Ge0.75Si0.25/Zn0.5Cd0.5S0.9375Se0.0625 heterojunction, strained to In0.5625Al0.4375P (001) by ML-HSE06 + spin-orbit coupling (remark: this method failed a lab check) → VBO (Si0.25Ge0.75 relative to Zn0.5Cd0.5S0.9375Se0.0625) 1.79 eV
Sn0.125Si0.875/MgSe0.1875S0.8125 heterojunction, strained to Ge (110) by ML-HSE06 + spin-orbit coupling (remark: this method failed a lab check) → VBO (Si0.875Sn0.125 relative to MgS0.8125Se0.1875) 2.36 eV
Ga0.1875Al0.8125Sb/Ga0.125Al0.875Sb heterojunction, strained to InAs (001) by ML-HSE06 + spin-orbit coupling (remark: this method failed a lab check) → VBO (Al0.8125Ga0.1875Sb relative to Al0.875Ga0.125Sb) 0.03 eV
In0.75Ga0.25As0.5625P0.4375/Al0.375Ga0.625As on GaAs(110) by ML-HSE06 + spin-orbit coupling (remark: this method failed a lab check) → VBO (In0.75Ga0.25As0.5625P0.4375 relative to Al0.375Ga0.625As) 0.27 eV
In0.5625Al0.4375As0.0625P0.9375/Cd0.9375Hg0.0625S heterojunction, strained to In0.625Al0.375As (001) by ML-HSE06 + spin-orbit coupling (remark: this method failed a lab check) → VBO (In0.5625Al0.4375As0.0625P0.9375 relative to Hg0.0625Cd0.9375S) 0.79 eV
Al0.125Ga0.875P0.625Sb0.375/Ga0.375In0.625P heterojunction, strained to InP (001) by ML-HSE06 + spin-orbit coupling (remark: this method failed a lab check) → VBO (Al0.125Ga0.875P0.625Sb0.375 relative to In0.625Ga0.375P) 0.54 eV
In0.6875Ga0.3125As0.5625P0.4375/CdSe0.5625S0.4375 heterojunction, strained to GaAs (001) by ML-HSE06 + spin-orbit coupling (remark: this method failed a lab check) → VBO (In0.6875Ga0.3125As0.5625P0.4375 relative to CdS0.4375Se0.5625) 0.83 eV
Ga0.625In0.375Sb/In0.3125Al0.5625Ga0.125Sb heterojunction, strained to InAs (001) by ML-HSE06 + spin-orbit coupling (remark: this method failed a lab check) → VBO (In0.375Ga0.625Sb relative to In0.3125Al0.5625Ga0.125Sb) 0.27 eV
GaAs/In0.25Al0.6875Ga0.0625As heterojunction, strained to In0.1875Ga0.8125P (110) by ML-HSE06 + spin-orbit coupling (remark: this method failed a lab check) → VBO (GaAs relative to In0.25Al0.6875Ga0.0625As) 0.26 eV
Ge0.5Si0.5/Ga0.4375In0.5625P heterojunction, strained to GaAs (001) by ML-HSE06 + spin-orbit coupling (remark: this method failed a lab check) → VBO (Si0.5Ge0.5 relative to In0.5625Ga0.4375P) 0.60 eV
Si/AlAs0.5Sb0.5 on GaAs(110) by ML-HSE06 + spin-orbit coupling (remark: this method failed a lab check) → VBO (Si relative to AlAs0.5Sb0.5) -0.30 eV
In0.6875Al0.3125As0.25Sb0.75/In0.625Ga0.375As0.8125Sb0.1875 heterojunction, strained to GaSb (001) by ML-HSE06 + spin-orbit coupling (remark: this method failed a lab check) → VBO (In0.6875Al0.3125As0.25Sb0.75 relative to In0.625Ga0.375As0.8125Sb0.1875) 0.27 eV